β-Al1.25In0.5Ga0.25O3/β-Ga0.5Al1.5O3 interface on a (010) β-Al1.25Ga0.75O3 substrate | an ML model of a dielectric-dependent hybrid + SOC (remark: this method failed a lab check) | ΔEc (β-Al1.5Ga0.5O3 relative to β-Al1.25In0.5Ga0.25O3): 1.29 eV
PbTiO3/Ba0.5Sr0.5TiO3 on KTaO3(001) | an ML model of a dielectric-dependent hybrid + SOC (remark: this method failed a lab check) | ΔEc (Ba0.5Sr0.5TiO3 relative to PbTiO3): 0.03 eV
K0.5Na0.5TaO3/CaTiO3 on NdScO3(001) | an ML model of a dielectric-dependent hybrid + SOC (remark: this method failed a lab check) | ΔEc (CaTiO3 relative to K0.5Na0.5TaO3): 0.01 eV
β-Al0.5In0.5GaO3/β-Al0.25Ga1.75O3 on β-Al0.75Ga1.25O3(001) | an ML model of a dielectric-dependent hybrid + SOC (remark: this method failed a lab check) | ΔEc (β-Al0.25Ga1.75O3 relative to β-Al0.5In0.5GaO3): 0.33 eV
β-Al0.75In0.5Ga0.75O3/β-Ga0.5Al1.5O3 interface on a (−201) β-Ga2O3 substrate | an ML model of a dielectric-dependent hybrid + SOC (remark: this method failed a lab check) | ΔEc (β-Al1.5Ga0.5O3 relative to β-Al0.75In0.5Ga0.75O3): 1.01 eV
Pb0.5Sr0.5TiO3/LaSc0.75Ga0.25O3 interface on a (001) K0.5Ag0.5TaO3 substrate | an ML model of a dielectric-dependent hybrid + SOC (remark: this method failed a lab check) | ΔEc (LaGa0.25Sc0.75O3 relative to Sr0.5Pb0.5TiO3): 2.84 eV
La0.5Bi0.5InO3/SrHf0.75Sn0.25O3 on LaScO3(001) | an ML model of a dielectric-dependent hybrid + SOC (remark: this method failed a lab check) | ΔEc (SrHf0.75Sn0.25O3 relative to La0.5Bi0.5InO3): 1.46 eV
AgNb0.75Ta0.25O3/BiScO3 interface on a (001) Sr0.5Ca0.5HfO3 substrate | an ML model of a dielectric-dependent hybrid + SOC (remark: this method failed a lab check) | ΔEc (BiScO3 relative to AgTa0.25Nb0.75O3): 1.11 eV
β-AlGa0.5In0.5O3/β-Al0.25In0.5Ga1.25O3 interface on a (010) β-Al0.25In0.25Ga1.5O3 substrate | an ML model of a dielectric-dependent hybrid + SOC (remark: this method failed a lab check) | ΔEc (β-Al0.25In0.5Ga1.25O3 relative to β-AlIn0.5Ga0.5O3): -0.33 eV
β-Al0.25In0.5Ga1.25O3/β-Al0.75Ga1.25O3 on β-Ga2O3(−201) | an ML model of a dielectric-dependent hybrid + SOC (remark: this method failed a lab check) | ΔEc (β-Al0.75Ga1.25O3 relative to β-Al0.25In0.5Ga1.25O3): 0.63 eV
β-AlGa0.75In0.25O3/β-Al1.25In0.5Ga0.25O3 interface on a (010) β-Al0.25In0.25Ga1.5O3 substrate | an ML model of a dielectric-dependent hybrid + SOC (remark: this method failed a lab check) | ΔEc (β-Al1.25In0.5Ga0.25O3 relative to β-AlIn0.25Ga0.75O3): -0.19 eV
β-AlGaO3/β-Ga1.25Al0.75O3 interface on a (001) β-Al0.5Ga1.5O3 substrate | an ML model of a dielectric-dependent hybrid + SOC (remark: this method failed a lab check) | ΔEc (β-Al0.75Ga1.25O3 relative to β-AlGaO3): -0.28 eV
β-In0.5Al1.5O3/β-AlGa0.5In0.5O3 interface on a (001) β-Al0.5In0.25Ga1.25O3 substrate | an ML model of a dielectric-dependent hybrid + SOC (remark: this method failed a lab check) | ΔEc (β-AlIn0.5Ga0.5O3 relative to β-Al1.5In0.5O3): -0.67 eV
LaSc0.25Ga0.75O3/PbTiO3 interface on a (001) Sr0.5Pb0.5TiO3 substrate | an ML model of a dielectric-dependent hybrid + SOC (remark: this method failed a lab check) | ΔEc (PbTiO3 relative to LaGa0.75Sc0.25O3): -2.95 eV
β-Ga2O3/β-Al0.75In0.5Ga0.75O3 interface on a (001) β-Ga2O3 substrate | an ML model of a dielectric-dependent hybrid + SOC (remark: this method failed a lab check) | ΔEc (β-Al0.75In0.5Ga0.75O3 relative to β-Ga2O3): 0.06 eV
K0.5Ag0.5Ta0.5Nb0.5O3/Bi0.5La0.5AlO3 interface on a (001) LaAlO3 substrate | an ML model of a dielectric-dependent hybrid + SOC (remark: this method failed a lab check) | ΔEc (La0.5Bi0.5AlO3 relative to K0.5Ag0.5Ta0.5Nb0.5O3): 1.16 eV
KSb0.25Ta0.75O3/AgNb0.25Ta0.75O3 interface on a (001) SrTiO3 substrate | an ML model of a dielectric-dependent hybrid + SOC (remark: this method failed a lab check) | ΔEc (AgTa0.75Nb0.25O3 relative to KTa0.75Sb0.25O3): -0.34 eV
SrGe0.5Hf0.5O3/Ag0.5K0.5TaO3 interface on a (001) PrScO3 substrate | an ML model of a dielectric-dependent hybrid + SOC (remark: this method failed a lab check) | ΔEc (K0.5Ag0.5TaO3 relative to SrHf0.5Ge0.5O3): -2.64 eV
BaTiO3/Bi0.5La0.5ScO3 interface on a (001) SrGeO3 substrate | an ML model of a dielectric-dependent hybrid + SOC (remark: this method failed a lab check) | ΔEc (La0.5Bi0.5ScO3 relative to BaTiO3): 1.29 eV
NaSbO3/Sr0.5Ba0.5TiO3 interface on a (001) AgNbO3 substrate | an ML model of a dielectric-dependent hybrid + SOC (remark: this method failed a lab check) | ΔEc (Ba0.5Sr0.5TiO3 relative to NaSbO3): 1.17 eV
PbSn0.5Hf0.5O3/PbHfO3 interface on a (001) LaScO3 substrate | an ML model of a dielectric-dependent hybrid + SOC (remark: this method failed a lab check) | ΔEc (PbHfO3 relative to PbHf0.5Sn0.5O3): 0.18 eV
β-Ga1.25Al0.75O3/β-Ga1.75In0.25O3 interface on a (001) β-AlGaO3 substrate | an ML model of a dielectric-dependent hybrid + SOC (remark: this method failed a lab check) | ΔEc (β-In0.25Ga1.75O3 relative to β-Al0.75Ga1.25O3): -0.93 eV
β-Al0.25In0.25Ga1.5O3/β-Ga1.5Al0.5O3 interface on a (−201) β-AlIn0.5Ga0.5O3 substrate | an ML model of a dielectric-dependent hybrid + SOC (remark: this method failed a lab check) | ΔEc (β-Al0.5Ga1.5O3 relative to β-Al0.25In0.25Ga1.5O3): 0.17 eV
AgNbO3/SrZrO3 interface on a (001) Sr0.5Pb0.5SnO3 substrate | an ML model of a dielectric-dependent hybrid + SOC (remark: this method failed a lab check) | ΔEc (SrZrO3 relative to AgNbO3): 2.44 eV